Properties predicted by machine learning for possibly hypothetical materials

Compound & Space group & Method & Average volume per atom [Å³/atom] \\
\hline
Cu4 Lu3 Sn4 & Immm & ML-r²SCAN & 20 \\
Ge1 O22 Pd2 Sn8 & P-1 & ML-r²SCAN & 11 \\
Ba3 Ga9 Lu1 O18 & P6_3/m & ML-r²SCAN & 13 \\
Cl1 Pd3 S3 Zn1 & R3m & ML-r²SCAN & 20 \\
CsRb3Be4H12 & C2 & ML-r²SCAN & 15 \\
Li13Al11 & P4/mmm & ML-r²SCAN & 16 \\
Ag1 Ca2 Mg1 & P4/mmm & ML-r²SCAN & 28 \\
La1 O3 Tl1 & P2_1/c & ML-r²SCAN & 16 \\